Neural-network predictions

Task: estimate the ML-r2SCAN result for hexagonal BaReH9 (P63/mmc, hexagonal).
Answer: electron Frohlich coupling 4.7

Q: What does ML-r2SCAN give for CaTe3IrSeO13 (P2221)?
A: The electron Frohlich coupling is 4.9.

Task: estimate the ML-r2SCAN+rVV10 and r2SCAN result for trigonal CsCu3Se2 (P-3m1, trigonal).
Answer: electron Frohlich coupling 1.23

Q: What does ML-r2SCAN+rVV10 and r2SCAN give for K3ScIn2Br12 (C2)?
A: The electron Frohlich coupling is 4.8.

Task: estimate the ML-r2SCAN+rVV10 and r2SCAN result for ZrSe3 (Cmcm).
Answer: electron Frohlich coupling 0.46

Q: What does ML-r2SCAN give for ScLaO3 (P63/mmc)?
A: The electron Frohlich coupling is 2.89.

Task: estimate the ML-r2SCAN result for tetragonal Na2La2Ti3O10 (I4/mmm, tetragonal).
Answer: electron Frohlich coupling 3.10

Task: estimate the ML-r2SCAN+rVV10 and r2SCAN result for tetragonal Al4In3P7 (I-4m2, tetragonal).
Answer: electron Frohlich coupling 0.307

Task: estimate the ML-r2SCAN+rVV10 and r2SCAN result for monoclinic Tl3Cd3Ag6Br10Cl5 (P21/c, monoclinic).
Answer: electron Frohlich coupling 3.18

Task: estimate the ML-r2SCAN result for orthorhombic Ir2InSbO7 (Fdd2, orthorhombic).
Answer: electron Frohlich coupling 1.27

Q: What does ML-r2SCAN give for monoclinic Gd4Sc6Ge2S3O25 (P21/c, monoclinic)?
A: The electron Frohlich coupling is 7.7.

Q: What does ML-r2SCAN give for cubic Tl8CdTe2SO8 (P213, cubic)?
A: The electron Frohlich coupling is 2.43.

Task: estimate the ML-r2SCAN result for AlIn2As3 (Pmma).
Answer: electron Frohlich coupling 0.106

Q: What does ML-r2SCAN give for Ra3Hf2O7 (I4/mmm)?
A: The electron Frohlich coupling is 2.55.

Q: What does ML-r2SCAN give for triclinic Ba3Al3N5 (P-1, triclinic)?
A: The electron Frohlich coupling is 2.31.

Q: What does ML-r2SCAN give for PrVO4 (Pmn21)?
A: The electron Frohlich coupling is 4.5.